ML estimates for real and hypothetical materials

Calculations on the neutral point defect V_O in monoclinic ScY₇O₁₂ (C2/c) (under oxygen-rich conditions) with ML-DFT-r2SCAN yield an energy of formation of 6.9 eV.

Calculations on the neutral point defect V_O in orthorhombic TaYO₄ (Pnna) (under oxygen-rich conditions) with ML-r2SCAN0 yield an energy of formation of 6.5 eV.

Calculations on the neutral point defect V_In in rhombohedral In₁₃Fe₃ (R3c) (under indium-rich conditions) with ML-DFT-r2SCAN yield an energy of formation of 0.2 eV.

Calculations on the neutral point defect V_Be in monoclinic SnCd₂Zn₄Be₃P₁₀ (P2₁) (under beryllium-rich conditions) with ML-DFT-r2SCAN yield an energy of formation of 2.3 eV.

With ML-DFT-r2SCAN, we obtain for the neutral point defect V_Ni in G-phase Al₁₆Ni₇Zr₆ (under nickel-rich conditions) an energy of formation of 2.3 eV.

With ML-r2SCAN+U, we obtain for the neutral point defect V_O in monoclinic NiYBaO₄ (P2₁/m) (under oxygen-rich conditions) an energy of formation of 1.4 eV.

Calculations on the neutral point defect V_La in orthorhombic Co₂LaSi (Cmcm) (under lanthanum-rich conditions) with ML-DFT-r2SCAN yield an energy of formation of 3.7 eV.

Calculations on the neutral point defect V_Te in orthorhombic Ca₅As₂Te₂ (Pmm2) (under tellurium-rich conditions) with ML-r2SCAN+rVV10 yield an energy of formation of 4.4 eV.

With ML-DFT-r2SCAN, we obtain for a neutral Zr vacancy in Zr2Pd2Sn (P4/mbm) (Zr-rich) an energy of formation of 2.6 eV.

Calculations on the neutral point defect V_N in cubic MoTi₃N₄ (Pm-3m) (under nitrogen-rich conditions) with ML-DFT-r2SCAN yield an energy of formation of 1.1 eV.

With ML-DFT-r2SCAN, we obtain for the neutral point defect V_Zn in orthorhombic ZnCuPd₃ (Cmcm) (under zinc-rich conditions) an energy of formation of 2.6 eV.

Calculations on the neutral point defect V_Se in orthorhombic CuLa₂CsTeSe₃ (Cmcm) (under selenium-rich conditions) with ML-r2SCAN+rVV10 yield an energy of formation of 4.4 eV.